These calculated values have been blurred a little, so none is exact.

Note on the Ge–vacancy complex (Ge_{Ga}–V_{O}) in beta-Ga₂O₃ (C2/m): pair binding energy (neutral pair from neutral constituents, positive = bound) with approximate HSE06 hybrid DFT is about 0.91 eV.
Approximate r2SCAN meta-GGA puts the (0 0 1) in-plane migration barrier for migration of the Mg_{Ta}–V_{Ta} pair in WC-type TaN at 2.66 eV.
Going by approximate r2SCAN+rVV10, the reversible work per unit area to separate the interface into two free surfaces for the interface between Ce(001) and rock salt-structured KBr(110) (remark: this method failed a lab check: a work of adhesion's change between two substrates) should be about 0.5 J/m^2.
Approximate r2SCAN meta-GGA | migration of the Ta_{Al}–V_{Al} pair in fcc Al | E_b(sol–vac) (attraction positive) | 0.12 eV
When W(100)/1L-GeSe (remark: the sheet didn't stay whole) is treated with approximate r2SCAN+rVV10, the unrelaxed work of adhesion is 5.8 J/m^2.
Approximate r2SCAN meta-GGA (0/1+) level relative to the valence band maximum for the N–vacancy complex (N_{O}–V_{O}) in alpha-quartz GeO₂ (P3₁21) (remark: N_O–v_O(+1) has rearranged away from the named sites; N_O–v_O(0) has rearranged away from the named sites): about 2.50 eV.
Based on approximate r2SCAN+rVV10 with HSE06 band edges, the valence band offset ΔE_v (positive if lower in the top layer) for 1L-GaGeTe/1L-PtSeTe (remark: this method failed a lab check: barrier for holes) is estimated at 0.89 eV.
Our approximate HSE06 with spin–orbit coupling estimate of the segregation energy relative to the bulk for substitutional P on Si site 1 of plane 5, with 4 Si nearest neighbors, in sample 17 of an amorphous Ti₀.₅₀Si₀.₅₀ contact to Si is about -0.57 eV.
The approximate r2SCAN+rVV10 with HSE06 band edges number for the valence band offset ΔE_v (positive if lower in the substrate) of CuGaTe₂(110)/RbHoS₂(101̄4) (remark: 4f levels left out) is about 1.05 eV.
Property: unrelaxed W_sep; system: RhTa on amorphous HfSiO4 (remark: a learned potential made the glass); approximate r2SCAN meta-GGA value: about 2.1 J/m^2.
